{"compound": "Mn2WO5", "space_group": "Pbca", "system": "at 300 K", "method": "ML-r²SCAN", "four phonon percent of heat carrying phonons scattering": 10.6}
{"compound": "scheelite-type gadolinium arsenate", "system": "at 300 K", "method": "ML-r²SCAN", "four phonon percent of heat carrying phonons scattering": 3.05}
{"compound": "RbSb(SeO4)2", "space_group": "#2", "system": "at 300 K", "method": "ML-r²SCAN", "four phonon percent of heat carrying phonons scattering": 24.0}
{"compound": "Ba2BSbO6", "space_group": "#194", "system": "at 300 K", "method": "ML-r2SCAN+U", "four phonon percent of heat carrying phonons scattering": 13.0}
{"compound": "Mg31ZrC48", "space_group": "Cm", "system": "at 300 K", "method": "ML-r²SCAN", "four phonon percent of heat carrying phonons scattering": 6.4}
{"compound": "MgMnV(AsO4)2F2", "space_group": "#2", "system": "at 300 K", "method": "ML-r2SCAN+U", "four phonon percent of heat carrying phonons scattering": 9.4}
{"compound": "Sm(SeO4)(OH)", "space_group": "C2/m", "system": "at 300 K", "method": "ML-r²SCAN", "four phonon percent of heat carrying phonons scattering": 19.8}
{"compound": "Nb2CrSi3Po6S24", "space_group": "Fmm2", "system": "at 300 K", "method": "ML-r2SCAN+rVV10", "four phonon percent of heat carrying phonons scattering": 13.2}
{"compound": "BaThN2", "space_group": "#194", "system": "at 300 K", "method": "ML-r²SCAN", "four phonon percent of heat carrying phonons scattering": 12.4}
{"compound": "CrSnF6", "space_group": "#38", "system": "at 300 K", "method": "ML-r2SCAN+U", "four phonon percent of heat carrying phonons scattering": 19.9}
{"compound": "Mn4OF11", "space_group": "C2", "system": "at 300 K", "method": "ML-r2SCAN+U", "four phonon percent of heat carrying phonons scattering": 10.2}
{"compound": "Fr4BaSrSn2S8", "space_group": "#152", "system": "at 300 K", "method": "ML-r²SCAN", "four phonon percent of heat carrying phonons scattering": 16.7}
{"compound": "BaCu(TeO3)2", "space_group": "#15", "system": "at 300 K", "method": "ML-r²SCAN", "four phonon percent of heat carrying phonons scattering": 14.1}
{"compound": "Al4TiO8", "space_group": "C2/m", "system": "at 300 K", "method": "ML-r²SCAN", "four phonon percent of heat carrying phonons scattering": 5.12}
{"compound": "Cs2SbH", "space_group": "#107", "system": "at 300 K", "method": "ML-r²SCAN", "four phonon percent of heat carrying phonons scattering": 17.3}
{"compound": "Sb2Se3S", "space_group": "#156", "system": "at 300 K", "method": "ML-r2SCAN+rVV10", "four phonon percent of heat carrying phonons scattering": 6.3}
{"compound": "magnesium silicon nitride", "space_group": "#33", "system": "at 300 K", "method": "ML-r²SCAN", "four phonon percent of heat carrying phonons scattering": 2.04}
{"compound": "bismuth triazide", "space_group": "#148", "system": "at 300 K", "method": "ML-r²SCAN", "four phonon percent of heat carrying phonons scattering": 22.1}
{"compound": "MgAl4O7", "space_group": "#62", "system": "at 300 K", "method": "ML-r²SCAN", "four phonon percent of heat carrying phonons scattering": 11.3}
{"compound": "AgCoIn4Se8", "space_group": "F-43m", "system": "at 300 K", "method": "ML-r²SCAN", "four phonon percent of heat carrying phonons scattering": 9.9}
{"compound": "Ba2TaMoN5", "space_group": "#36", "system": "at 300 K", "method": "ML-r²SCAN", "four phonon percent of heat carrying phonons scattering": 7.2}
{"compound": "neodymium pyrogermanate", "space_group": "#227", "system": "at 300 K", "method": "ML-r²SCAN", "four phonon percent of heat carrying phonons scattering": 6.8}
{"compound": "AgBiAl4S8", "space_group": "#160", "system": "at 300 K", "method": "ML-r²SCAN", "four phonon percent of heat carrying phonons scattering": 8.1}
{"compound": "TlCoO2", "space_group": "#12", "system": "at 300 K", "method": "ML-r²SCAN", "four phonon percent of heat carrying phonons scattering": 19.6}